Ge10H12Br10Te8 (001) surface [P-1, triclinic], from the bulk band edges by ML-r2SCAN+rVV10 -> IP 5.66 eV
ZnMg8Se9 [C2/m, monoclinic] by ML-r2SCAN+rVV10 -> shear modulus μ 47.0 GPa
YTaO4 [P2/c] by ML-r2SCAN -> isotopically pure average lattice thermal conductivity at 300 K (r2SCAN, BTE) 7.0 W/m·K
Cr5P4O16 [P-1, triclinic] by ML-r2SCAN+U -> electron effective mass m* 12.0 m0
Al0.6875Ga0.3125P–In0.125Al0.875As0.125P0.875 heterointerface on GaAs(001) by ML-HSE06+SOC (remark: this method failed a lab check) -> CBM of In0.125Al0.875As0.125P0.875 relative to Al0.6875Ga0.3125P 0.01 eV
ZrPd6Co [P4/mmm], (101) surface by an ML model of the study of adsorption in HSE06 (starting from r2SCAN's structures) -> HSE06 adsorption energy of CO -1.74 eV
La3Pt4Si4 [Immm], Si and Pt on each other's sites, charge: 0 by ML-r2SCAN -> formation energy of a pair of neighbouring anti-site defects 0.59 eV
P16Sb4Fe80 metallic glass by ML-r2SCAN+rVV10 (remark: a learned potential made the glass) -> gravimetric density 7.25 g/cm3
GaSc3 (10-10) surface [P63/mmc, hexagonal] by ML-RPBE -> RPBE adsorption energy of CO -2.70 eV
Al(111) on La2SiO5(100) (X1 oxyorthosilicate structure) by ML-r2SCAN+rVV10 with HSE06 band edges -> n-type Schottky barrier height 1.89 eV
Mg2Ni6C [P4/mmm], (001) surface by ML-r2SCAN -> work function 4.35 eV
MgRb2P2S6 [P21/c, monoclinic] by ML-r2SCAN -> r2SCAN high-frequency relative permittivity 3.86
Sc4AsSe2 (111) surface [Cmcm, orthorhombic] by ML-r2SCAN+rVV10 -> work function 3.23 eV
Sn [I41/amd, tetragonal], isolated Ti solute atom by ML-r2SCAN -> ΔH_sol (elemental solute reference) 0.63 eV
In2CaS4 [Cmcm, orthorhombic] by ML-r2SCAN+rVV10 -> effective hole mass 1.16 m0
hexagonal CaIn2P2(0001) covered by tetragonal tin(110) by ML-r2SCAN+rVV10 with HSE06 band edges (remark: this method failed a lab check) -> n-type Schottky barrier height 1.10 eV
Pb2S5 [Amm2, orthorhombic] by ML-r2SCAN -> ε_inf 9.1
NbInO4 (100) surface [C2/m, monoclinic], from the bulk band edges by ML-HSE06 -> IP 9.33 eV
Cd2Si3Se6S2 [P2], (11-1) surface by ML-r2SCAN -> IP 6.11 eV
IrGa in contact with gallium arsenide (110) by ML-r2SCAN with HSE06 band edges (remark: this method failed a lab check) -> n-type Schottky barrier height 0.64 eV
InGe3N5 (010) surface [P212121, orthorhombic] by ML-r2SCAN+rVV10 -> IP 5.70 eV
NiNaTe [P-6m2, hexagonal] by ML-HSE06 -> estimated E_gap 0.00 eV
Ga5ScSr3O12 [Cmm2, orthorhombic], v_O⁰ defect, O-rich by ML-r2SCAN -> defect formation energy 4.14 eV
single-layer titanium trisulfide in contact with niobium disulfide by ML-r2SCAN+rVV10 -> rigid work of separation 0.31 J/m²